Moreover, Y2GeNi9 has an ML-estimated bulk modulus of 169 gigapascals.
Moreover, Cr2S has an ML-estimated bulk modulus of 97 gigapascals.
Moreover, K2Ga6Fe3Se13 has an ML-estimated band gap of 1.76 electronvolts.
Moreover, Fe0.8Al0.2SeBr has an ML-estimated band gap of 0.77 electronvolts.
Moreover, GdSc2ClO4 (#123) has an ML-estimated volume per atom of 15.9 Å³.
Moreover, Y0.9In0.1CuTe2 has an ML-estimated band gap of 0.62 electronvolts.
Moreover, Ge3C has an ML-estimated elastic constant C44 of 61 GPa.
Moreover, K4TiF8 has an ML-estimated C12 of 34 GPa.
Moreover, K2Ho0.08La1.92Sb2S9 has an ML-estimated band gap of 1.98 electronvolts.
Moreover, Li19Zr4Hg7H19Se19N4 has an ML-estimated band gap of 2.20 electronvolts.
Moreover, SrLiFeF6 has an ML-estimated band gap of 3.71 electronvolts.
Moreover, Lu0.96O4PPr0.04 has an ML-estimated band gap of 8.75 electronvolts.
Moreover, SmCu2Si2 has an ML-estimated volume per atom of 15.8 Å³.
Moreover, Ru0.15Si2.85B3O10.5 has an ML-estimated band gap of 3.41 electronvolts.
Moreover, K5Zn4Si5H4O17N has an ML-estimated band gap of 5.26 electronvolts.
Moreover, MgAu2(PS3)2 has an ML-estimated band gap of 1.34 electronvolts.